These calculated values have been blurred a little, so none is exact

Calculations on the V_Te-V_Te pair in zinc-blende CdTe with approximate HSE06 yield a +2/0 charge-state transition energy above the VBM of 0.82 eV.

With approximate HSE06, we obtain for substitutional La on the Hf site adjacent to substitutional Zr on the Hf site in polar orthorhombic HfO2 (remark: the host may rearrange around La_Hf–Zr_Hf(+1)) an energy of the +1/0 transition above the valence band top of 0.56 eV.

With approximate HSE06, we obtain for the Sc_Hf-Ta_Hf complex in HfZrO4 (Pc) (an ordered alloy) (remark: some electrons of Sc_Hf–Ta_Hf(-4) may be the host's own) a position of the -1/-4 level above the VBM of 4.8 eV.

With approximate HSE06, we obtain for one Ti atom in place of a host Al atom with the C_N substitutional defect as its nearest neighbour in wurtzite AlN (P63mc) (remark: C_N–Ti_Al(+4) may not be converged) a ε(+4/+1) above the valence band maximum of 0.02 eV.

Calculations on a nearest-neighbor pair of a vacancy on the Si site and Ge on the Si site in 4H-SiC with approximate HSE06 (remark: Ge_Si–v_Si(-4) may not be converged; Ge_Si–v_Si can rearrange into a lower defect; at or just beyond a band edge in HSE06) yield a -3/-4 level relative to the VBM of 3.39 eV.

With approximate HSE06, we obtain for substitutional zirconium on the aluminum sublattice beside zirconium on the aluminum site in α-Al2O3 (R-3c) a +1/0 level, VBM-referenced of 5.19 eV.

With approximate HSE06, we obtain for Al occupying one Mg site directly beside a vacancy left by a missing Mg atom in periclase (MgO) a ε(+2/+1) above the valence band maximum of -0.12 eV.

With approximate HSE06, we obtain for sulfur in place of one oxygen atom in wurtzite ZnO (remark: the host may rearrange around S_O(+2)) a ε(+2/0) above the valence band maximum of 0.1 eV.

With approximate HSE06, we obtain for a complex of bismuth at a germanium site and a vacancy on the germanium site in germanium a transition level above valence band (0/-1) of -0.25 eV.

Calculations on the oxygen vacancy in wurtzite BeO with approximate HSE06 (remark: some electrons of v_O(-4) may be the host's own; v_O(-4) has rearranged away from the named sites; v_O(-4) may not be converged; the host may rearrange around v_O(-4)) yield an energy of the -2/-4 transition above the valence band top of 8.66 eV.

Calculations on Hf on Ga's site next to a vacancy of O in beta-Ga2O3 (C2/m) with approximate HSE06 (remark: at or just beyond a band edge in HSE06) yield a (+1/0) level measured from the valence band maximum of 3.94 eV.

With approximate HSE06, we obtain for substitutional germanium on the silicon sublattice beside an Au_Si substitution in c-Si a thermodynamic +1/0 level above the valence band of 0.51 eV.